amorphous Si85Zr15 oxynitride with 75% N / ML-r2SCAN+rVV10 (remark: a learned potential made the glass) / Young modulus: 193 GPa
a-Sn–Te–Se (50 at.% Sn, 7 at.% Te and 43 at.% Se) / ML-r2SCAN+rVV10 (remark: a learned potential made the glass) / Young modulus: 27 GPa
Ni–Fe–P amorphous alloy (74 at.% Ni, 7 at.% Fe and 19 at.% P) / ML-r²SCAN (remark: a learned potential made the glass; the modulus is about 15% above a fully relaxed glass's) / Young modulus: 120 GPa
amorphous C65Si35 at 2.116 g/cm³ / ML-r2SCAN+rVV10 (remark: a learned potential made the glass) / Young modulus: 153 GPa
a-TiZrPOx (Ti:Zr:P = 66:30:4) / ML-r2SCAN+rVV10 (remark: a learned potential made the glass) / Young modulus: 123 GPa
amorphous Sb71Ag3Se26 / ML-r2SCAN+rVV10 (remark: a learned potential made the glass) / Young modulus: 29 GPa
a-In-Ba-Pb-O-N (cation ratio In:Ba:Pb = 56:39:5, N/(N+O) = 0.35) / ML-r2SCAN+rVV10 (remark: a learned potential made the glass) / Young modulus: 54 GPa
amorphous Hf38In37Ga13Zn12 oxide / ML-r2SCAN+rVV10 (remark: a learned potential made the glass) / Young modulus: 119 GPa
amorphous hafnium silicon zirconium oxide (Hf0.63Si0.26Zr0.11O2) / ML-r2SCAN+rVV10 (remark: a learned potential made the glass) / Young modulus: 121 GPa
a-Zr-Si-Sr-O-N (cation ratio Zr:Si:Sr = 81:11:8, N/(N+O) = 0.17) / ML-r2SCAN+rVV10 (remark: a learned potential made the glass) / Young modulus: 127 GPa
a-ZnInTeGeOx (Zn:In:Te:Ge = 43:37:12:8) / ML-r2SCAN+rVV10 (remark: a learned potential made the glass) / Young modulus: 89 GPa
amorphous Si28N38C26O8 at 2.773 g/cm³ / ML-r2SCAN+rVV10 (remark: a learned potential made the glass) / Young modulus: 224 GPa
amorphous Sb85Ga12Ti3 oxide / ML-r2SCAN+rVV10 (remark: a learned potential made the glass) / Young modulus: 82 GPa
a-As–Sb–Se (23 at.% As, 18 at.% Sb and 59 at.% Se) / ML-r2SCAN+rVV10 (remark: a learned potential made the glass) / Young modulus: 17 GPa
amorphous Ga30S23Sb3Sn44 / ML-r2SCAN+rVV10 (remark: a learned potential made the glass) / Young modulus: 50 GPa
a-BaNbWOx (Ba:Nb:W = 49:37:14) / ML-r2SCAN+rVV10 (remark: a learned potential made the glass) / Young modulus: 42 GPa
a-Zr–Ga–Si–Se (18 at.% Zr, 5 at.% Ga, 72 at.% Si and 5 at.% Se) / ML-r2SCAN+rVV10 (remark: a learned potential made the glass) / Young modulus: 102 GPa
Ag–Ga–Ge–Sb amorphous alloy (49 at.% Ag, 28 at.% Ga, 18 at.% Ge and 5 at.% Sb) / ML-r2SCAN+rVV10 (remark: a learned potential made the glass) / Young modulus: 55 GPa
amorphous Si52Sr33Al15 oxide / ML-r2SCAN+rVV10 (remark: a learned potential made the glass) / Young modulus: 67 GPa
a-Fe–Hf–P (41 at.% Fe, 19 at.% Hf and 40 at.% P) / ML-r²SCAN (remark: a learned potential made the glass; the modulus is about 15% above a fully relaxed glass's) / Young modulus: 147 GPa
Fe–Ta–P amorphous alloy (73 at.% Fe, 21 at.% Ta and 6 at.% P) / ML-r²SCAN (remark: a learned potential made the glass; the modulus is about 15% above a fully relaxed glass's) / Young modulus: 152 GPa
amorphous Ga48Se31W21 oxide / ML-r2SCAN+rVV10 (remark: a learned potential made the glass) / Young modulus: 45 GPa
a-InTiOx (In:Ti = 55:45) / ML-r2SCAN+rVV10 (remark: a learned potential made the glass) / Young modulus: 113 GPa
a-Ge–Sb–Te (35 at.% Ge, 18 at.% Sb and 47 at.% Te) / ML-r2SCAN+rVV10 (remark: a learned potential made the glass) / Young modulus: 28 GPa